Surrogate-model predictions for possibly hypothetical materials (not calculations):

Q: What does ML-r²SCAN+rVV10 with HSE06 band edges give for the LiF (001) (rock salt structure)/Al (111) interface?
A: The electron barrier is 5.08 eV.

Task: estimate the ML-r²SCAN+rVV10 with HSE06 band edges result for the Sc2Si2O7 (111) (thortveitite structure)/Ba (110) interface.
Answer: electron barrier 1.14 eV

Task: estimate the ML-r²SCAN+rVV10 with HSE06 band edges result for the NaF (001) (rock salt structure)/Ni (111) interface.
Answer: electron barrier 4.02 eV

Q: What does ML-r²SCAN+rVV10 with HSE06 band edges give for the ThO2 (110) (fluorite structure)/Ta (110) interface?
A: The electron barrier is 1.87 eV.

Task: estimate the ML-r²SCAN+rVV10 with HSE06 band edges result for the NaTaO3 (010) (orthorhombic perovskite structure)/Cu3Au (111) interface.
Answer: electron barrier 0.69 eV

Q: What does ML-r²SCAN+rVV10 with HSE06 band edges give for the Si3N4 (10−10) (β-silicon nitride structure)/Ir (111) interface?
A: The electron barrier is 3.98 eV.

Task: estimate the ML-r²SCAN+rVV10 with HSE06 band edges result for Bi(0001) on MgAl2O4(001) (spinel structure).
Answer: electron barrier 3.47 eV

Task: estimate the ML-r²SCAN+rVV10 with HSE06 band edges result for Ir(001) on La2SiO5(100) (X1 oxyorthosilicate structure).
Answer: electron barrier 3.29 eV

Q: What does ML-r²SCAN+rVV10 with HSE06 band edges give for the Ta2O5 (111) (B-type pentoxide structure)/Ni (111) interface?
A: The electron barrier is 1.19 eV.

Q: What does ML-r²SCAN+rVV10 with HSE06 band edges give for Bi(0001) on SrHfO3(001) (orthorhombic perovskite structure)?
A: The electron barrier is 2.53 eV.

Q: What does ML-r²SCAN+rVV10 with HSE06 band edges give for the ZnF2 (110) (rutile structure)/Fe (110) interface?
A: The electron barrier is 1.65 eV.

Q: What does ML-r²SCAN+rVV10 with HSE06 band edges give for the HfO2 (100) (polar orthorhombic hafnia structure)/Re (0001) interface?
A: The electron barrier is 2.09 eV.